- tetragonal GeSi₃ [No. 139], (111)-oriented surface: ML-r2SCAN surface energy σ 1.28 J m⁻²
- amorphous Co79Si10Zr11: ML-r2SCAN (remark: a learned potential made the glass) density 8.13 g/cm³
- 1L α-In₂Se₃ (tetrahedral In down) in contact with Sn(100): ML-r2SCAN+rVV10 ideal work of separation (unrelaxed) 0.30 J m⁻²
- BiSO4 [P-1]: ML-HSE06+D3 estimated band-gap energy 4.46 eV
- CuPd(110)/Ta-terminated Ta₂N(0001) (ε-Fe2N structure): ML-r2SCAN+rVV10 (remark: this method failed a lab check) separation work 5.02 J m⁻²
- 4H SiC(112̄0) covered by Ga₇Te₁₀(011̄2) (R32): ML-r2SCAN+rVV10 with HSE06 band edges valence band discontinuity ΔEv (positive if higher in Ga₇Te₁₀) 0.96 eV
- NiGe(001) (Pnma)/RbCl(110) (Fm3̄m) interface: ML-r2SCAN+rVV10 with HSE06 band edges (remark: this method failed a lab check) n-SBH 2.44 eV
- amorphous SiO₂/HfO₂ stack with an oxide layer whose cations are 75% sodium and 25% tungsten: ML-r2SCAN (remark: a learned potential made the glass; this method failed a lab check; the HfO2 is largely crystalline) shift in threshold voltage -1.351 V
- YTaO₄(111̄) (P2/c) covered by SrY₂O₄(001) (Pnma): ML-r2SCAN+rVV10 with HSE06 band edges valence band discontinuity ΔEv (positive if higher in SrY₂O₄) 0.57 eV
- tetragonal Mn₈NiPd₃ [No. 123]: ML-r2SCAN estimated band-gap energy 0.00 eV
- trigonal AsPdRhTa [No. 162]: ML-r2SCAN rigidity modulus 42.6 GPa
- Pb2SnWO6 [P21/c]: ML-r2SCAN+U and HSE06 high-frequency dielectric constant ε∞ 6.25
- β-Al0.5In0.5GaO3/β-Ga2O3 on β-AlGaO3(001): an ML model of a dielectric-dependent hybrid+SOC (remark: this method failed a lab check) conduction band discontinuity ΔEc (positive if higher in β-Ga₂O₃) 0.13 eV
- trigonal CaMn₂P₂ [No. 164]: ML-r2SCAN, quasi-harmonic to first order r2SCAN-calculated average linear thermal expansivity at T = 300 K 12.0 ppm/K
- AlSb/In₀.₈₇₅Al₀.₁₂₅As interface, pseudomorphic on GaP(001): ML-HSE06+SOC (remark: this method failed a lab check) valence band discontinuity ΔEv (positive if higher in AlSb) 0.51 eV
- Sc4Se3S3 [Pmc21]: ML-HSE06 estimated band-gap energy 1.71 eV
- La2Pt3CuGe4 [P-4m2]: ML-r2SCAN plasma frequency ωp 4.67 eV
- orthorhombic Au₅Si₃ [No. 55], Au/Si site exchange, charge: 0: ML-r2SCAN site-exchange energy for two neighboring atoms 0.52 eV
- Cu₃Sn(001) (Pmmn) covered by LiI(110) (Fm3̄m): ML-r2SCAN+rVV10 (remark: this method failed a lab check) ideal work of separation (W_sep) 0.51 J m⁻²
- tetragonal AgGaS₂ [No. 122]: ML-r2SCAN average linear thermal expansion coefficient at 300 K 7.0 ppm/K
- amorphous SiO₂/HfO₂ stack with an oxide layer whose cations are 75% gallium and 25% vanadium: ML-r2SCAN (remark: a learned potential made the glass; this method failed a lab check; the HfO2 is largely crystalline) shift in threshold voltage 0.076 V
- tetragonal AgAl₄Cu₃Se₁₆Sn₄ [No. 82]: ML-r2SCAN+rVV10 (remark: without LO-TO splitting) maximum zone-center phonon frequency (no LO-TO splitting) 380 1/cm
- amorphous As25Si22S53: ML-r2SCAN (remark: a learned potential made the glass) static dielectric constant 6.33
- SbI₃ homobilayer: ML-r2SCAN+rVV10 (remark: this method failed a lab check) work of adhesion (Wad) 0.192 J m⁻²
- amorphous silicon aluminum yttrium oxynitride (Si₀.₅Al₀.₄₃Y₀.₀₇O₁.₅₂₄N₀.₁₅₁): ML-r2SCAN (remark: a learned potential made the glass) formation energy -2.86 eV atom⁻¹
- CsGaPN3 [Fd-3m]: ML-HSE06 estimated band-gap energy 3.50 eV
- tetragonal AlInRb₂S₄ [No. 82], Au substitutional on In, growth conditions giving the lowest defect formation energy: ML-r2SCAN with HSE06 band edges (remark: further charges may be stable) defect formation energy at mid-gap 0.99 eV
- Be12Ni3S5O10 [Pmn21]: ML-r2SCAN+U B0 153 GPa
- Bi₂Se₃(0001) (R3̄m) covered by Y₂SiO₅(201̄) (C2/c): ML-r2SCAN+rVV10 with HSE06 band edges valence band discontinuity ΔEv (positive if higher in Y₂SiO₅) -1.84 eV
- orthorhombic AuSbTi₂ [No. 63], (011)-oriented surface: ML-r2SCAN surface energy σ 1.16 J m⁻²
- tetragonal Al₂Hg₂Ni₂V₂Zn [No. 139]: ML-r2SCAN rigidity modulus 34.2 GPa
- Sc₂Si₂O₇(110) (C2/m) covered by LiCl(100) (Fm3̄m): ML-r2SCAN+rVV10 with HSE06 band edges valence band discontinuity ΔEv (positive if higher in LiCl) 0.50 eV